Rough figures, taken from calculations and perturbed at random

Crystal, Space group, System, Method, Remark, Result
monoclinic ZrO2, P21/c, Al on Zr's site next to Ga on Zr's site, approximate hybrid DFT (HSE06), the host may rearrange around Al_Zr–Ga_Zr(+2); the host may rearrange around Al_Zr(+1); the host may rearrange around Ga_Zr(+1), "pair binding energy ((Al_Zr-Ga_Zr)^{2+} formed from Al_Zr^{+} + Ga_Zr^{+}, energy released on pairing) 1.81 eV"
alpha-quartz silica, -, complex formed by F incorporated on the O sublattice and Hf incorporated on the Si sublattice, approximate hybrid DFT (HSE06), the host may rearrange around F_O(0), "pair binding energy (neutral pair from neutral constituents, energy released on pairing) 0.56 eV"
monoclinic hafnia, P21/c, complex formed by Al incorporated on the Hf sublattice and S incorporated on the O sublattice, approximate hybrid DFT (HSE06), the host may rearrange around Al_Hf–S_O(+5); Al_Hf–S_O(+5) may not be converged; a level of Al_Hf–S_O may be missing, transition level (5+/3+) below E_c 5.28 eV
zinc-blende GaAs, F-43m, vacancy of As next to a vacancy of Ga, approximate hybrid DFT (HSE06), v_As can rearrange into a lower defect; v_Ga can rearrange into a lower defect, "pair binding energy ((V_As-V_Ga)^{0} formed from V_As^{+} + V_Ga^{-}, energy released on pairing) 2.53 eV"
aluminum nitride, -, complex formed by C incorporated on the N sublattice and Ti incorporated on the Al sublattice, approximate hybrid DFT (HSE06), -, acceptor level (0/-) above E_v 5.12 eV
As2 Ga1 In1, P-4m2, "Cl hopping between interstitial positions, ordered zinc-blende, q=+1", approximate DFT (r2SCAN), -, 2D migration barrier in the (0 0 1) plane 1.03 eV
α-aluminum oxide, -, complex formed by Ca incorporated on the Al sublattice and Si incorporated on the Al sublattice, approximate hybrid DFT (HSE06), -, double donor level (2+/+) above E_v 0.44 eV
4H-silicon carbide, P63mc, complex formed by Cl incorporated on the C sublattice and P incorporated on the C sublattice, approximate hybrid DFT (HSE06), -, "pair binding energy (neutral pair from neutral constituents, energy released on pairing) 0.49 eV"
SrTiO3, I4/mcm, "Li migration by the interstitial mechanism, tetragonal, charge +1", approximate DFT (r2SCAN), -, 3D migration barrier 0.49 eV
fluorite calcium fluoride, -, complex formed by Y incorporated on the Ca sublattice and a vacancy on the Ca sublattice, approximate hybrid DFT (HSE06), -, "pair binding energy ((Y_Ca-V_Ca)^{0} formed from Y_Ca^{+} + V_Ca^{-}, energy released on pairing) 0.94 eV"
cubic boron arsenide, F-43m, complex formed by Be incorporated on the B sublattice and a vacancy on the B sublattice, approximate hybrid DFT (HSE06), -, "pair binding energy ((Be_B-V_B)^{0} formed from Be_B^{-} + V_B^{0} + h⁺, energy released on pairing) 0.8 eV"
indium phosphide, -, complex formed by Zn incorporated on the In sublattice and a vacancy on the In sublattice, approximate hybrid DFT (HSE06), Zn_In–v_In can rearrange into a lower defect; v_In can rearrange into a lower defect, "pair binding energy (E_F at the CBM, energy released on pairing) -1.01 eV"
silicon, -, "vacancy-assisted diffusion of substitutional Al on Si sites, q=-1", approximate hybrid DFT (HSE06), "In r2SCAN, at the lowest form, the triplet lies only +0.06 eV from the closed shell before it relaxes, and it has a path only in the smaller cell", 3D migration barrier 1.3 eV
HfSiO4, I41/amd, B on Si's site next to a vacancy of O, approximate hybrid DFT (HSE06), -, acceptor level (0/-) above E_v 5.24 eV
beryllium oxide, P63mc, "B hopping between interstitial positions, wurtzite, q=-1", approximate hybrid DFT (HSE06), -, 2D migration barrier in the (0 0 1) plane 0.78 eV
MgO, Fm-3m, Al on Mg's site next to interstitial H, approximate hybrid DFT (HSE06), -, "pair binding energy (E_F at the CBM, energy released on pairing) 0.62 eV"